Properties predicted by machine learning for known or invented materials (not first-principles results).

HfN4Ti4 in C2/c by ML-DFT-PBEsol → resistivity at 300 K 40.8 μΩ cm
CeAlSn in C2/m by ML-r2SCAN+rVV10 → bulk modulus 62 GPa
S79Si21 glass by ML-r2SCAN+D3 (remark: a learned potential made the glass) → formation energy -0.38 eV/atom
B4Bi2O10Ra in P21/c, O-site vacancy (VO) by ML-DFT-HSE06 (remark: further charges may be stable) → transition level above valence band (+1/0) 2.77 eV
O6SnSr4 in Cmce by ML-DFT-r2SCAN → shear modulus 52 GPa
WAg deposited on a-HfSiO4 by ML-DFT-r2SCAN (remark: a learned potential made the glass) → unrelaxed work of separation 0.49 J/m²
As2Cr2Sm in I4/mmm, (110) surface plane by ML-DFT-r2SCAN → surface energy 0.96 J/m2
Ga52Te22S18Si8 glass by ML-r2SCAN+D3 (remark: a learned potential made the glass) → formation energy -0.35 eV/atom
Al5GaSr5 in P-6m2, paired Al-on-Ga and Ga-on-Al antisites, charge: 0 by ML-DFT-r2SCAN → energy to exchange two nearby atoms 0.43 eV
Cu2Te4TiZn in P-42m by ML-DFT-r2SCAN → formation energy -0.45 eV/atom
ZnGa2O4 (zinc gallate) in Pna21 by ML-r2SCANh (remark: without LO-TO splitting) → highest zone-center phonon 763 cm-1
Bi2Ga20Y in Fd-3m, neutral Bi-site vacancy (VBi), bismuth chemical potential at its upper limit by ML-DFT-r2SCAN → formation energy 0.50 eV
TiO2-Nb2O5 glass (molar ratio 73.4:26.6) by ML-r2SCAN with HSE06's shift (remark: a learned potential made the glass; this method failed a lab check) → estimated Tauc gap 4.06 eV
PdP2 (palladium diphosphide) in C2/c, Si substituting for P (SiP) by ML-r2SCAN with HSE06 band edges (remark: further charges may be stable) → transition level above valence band (0/-1) 0.00 eV
orthorhombic Ag2SeO4(011)/tetragonal SrS2(112) by ML-r2SCAN+rVV10 (remark: this method failed a lab check) → work of separation 1.25 J/m²
Ge3O12W2 in R-3c by ML-G0W0 with spin-orbit coupling → estimated band gap 5.27 eV